ML-HSE06 gives a (001)-oriented BaY2BeO5 surface (Pnma, no. 62) (from the bulk band edges) an ionization potential of 5.03 eV.

ML-HSE06 predicts that a (01-12)-oriented MnSi(BO3)2 surface (R-3, no. 148) (from the bulk band edges) has an ionization potential of 8.32 eV.

ML-r2SCAN gives a (10-1)-oriented Li3Ra2NbN4 surface (C2/c, no. 15) (from the bulk band edges) an ionization potential of 2.10 eV.

ML-r2SCAN predicts that a (110)-oriented Zn2OS surface (I-42d, no. 122) (from the bulk band edges) has an ionization potential of 6.22 eV.

ML-HSE06 gives a (10-4)-oriented Sr2Sc2O5 surface (P2_1/c, no. 14) (from the bulk band edges) an ionization potential of 5.52 eV.

ML-HSE06 predicts that the (100) surface of Ba2ZnF6 (P21/c) (from the bulk band edges) has an ionization potential of 8.01 eV.

ML-r2SCAN predicts that a (110)-oriented La2NbO4 surface (Ama2, no. 40) (from the bulk band edges) has an ionization potential of 2.76 eV.

ML-HSE06 predicts that a (010)-oriented Mg2HgS3 surface (Fdd2, no. 43) (from the bulk band edges) has an ionization potential of 6.94 eV.

ML-HSE06 gives a (010)-oriented Pb4Sn2VSbO13 surface (P2_1, no. 4) (from the bulk band edges) an ionization potential of 6.94 eV.

ML-r2SCAN predicts that a (110)-oriented AuB7 surface (Imma, no. 74) (from the bulk band edges) has an ionization potential of 5.21 eV.

ML-HSE06 predicts that a (001)-oriented beryllium pyrophosphate surface (P-1, no. 2) (from the bulk band edges) has an ionization potential of 9.80 eV.

ML-HSE06 predicts that a (100)-oriented KNaAuP surface (P2_1/m, no. 11) (from the bulk band edges) has an ionization potential of 2.33 eV.

ML-HSE06 gives a (110)-oriented Ho3GaS6 surface (Cmc2_1, no. 36) (from the bulk band edges) (remark: 4f levels left out) an ionization potential of 6.43 eV.

ML-r2SCAN+U predicts that a (010)-oriented La3VO6 surface (Cmc2_1, no. 36) (from the bulk band edges) has an ionization potential of 3.00 eV.

ML-r2SCAN gives a (111)-oriented Ba2SrCu2HgO6 surface (Fdd2, no. 43) (from the bulk band edges) an ionization potential of 3.65 eV.

ML-HSE06 gives a (-111)-oriented K2LiCo5O10 surface (P-1, no. 2) (from the bulk band edges) an ionization potential of 5.51 eV.

ML-r2SCAN gives a (001)-oriented In2SbP surface (I-42d, no. 122) (from the bulk band edges) an ionization potential of 4.72 eV.

ML-HSE06 predicts that the (111) surface of CuBS2 (Cc) (from the bulk band edges) has an ionization potential of 5.85 eV.

ML-HSE06 gives a (110)-oriented K4Ge(P2S6)2 surface (C2/c, no. 15) (from the bulk band edges) an ionization potential of 6.04 eV.

ML-r2SCAN predicts that a (011)-oriented Hg2CdS3 surface (P-1, no. 2) (from the bulk band edges) has an ionization potential of 6.06 eV.

ML-HSE06 predicts that a (010)-oriented Ga2SnO4 surface (Cccm, no. 66) (from the bulk band edges) has an ionization potential of 6.05 eV.

ML-HSE06 predicts that the (001) surface of Cs3LaY2S6 (C2/m) (from the bulk band edges) has an ionization potential of 2.39 eV.

ML-r2SCAN gives the (001) surface of Gd3GeO7 (P-1) (from the bulk band edges) an ionization potential of 5.37 eV.

ML-r2SCAN+U gives a (010)-oriented CoV3O9 surface (Cc, no. 9) (from the bulk band edges) an ionization potential of 9.03 eV.